Estimates, from a fitted model

compound | ML-estimated thermal conductivity k [W/(cm K)]
MnAs0.8712P0.0968 is 0.059
ScGeS3 is 0.033
InAl2 is 1.4
La2CrP4 is 0.036
C0.3As0.7 is 0.11
NbAs3 is 0.074
BBrS3Sr2 is 0.012
NiBaAsF (P4/nmm, tetragonal) is 0.034
Ba9Dy2Ga3Sb11 is 0.0067
C2.4P1.6Cl2O3 is 0.033
Im-3 EuOs4P12 is 0.071
Tb5Er3O12 (Ia-3d, cubic) is 0.052
Sr3(NiAs2)2 is 0.10
Zr3Te4Cl is 0.016
Mn0.2Eu0.8O is 0.022
Li2SiHgSe4 is 0.011
Sc3Dy3Nd4O15 is 0.022
Pb0.92Sn0.08S is 0.013
NdLu3O6 is 0.038
Mn3Ge2Te6 is 0.016
CuCo0.48Sn1.52S4 is 0.010
Yb0.02Mg0.8Cu0.2SiN2O0.03 is 0.12
La3Y3Al5Cl3O15 is 0.029
Hf0.2Zr0.8F4 is 0.029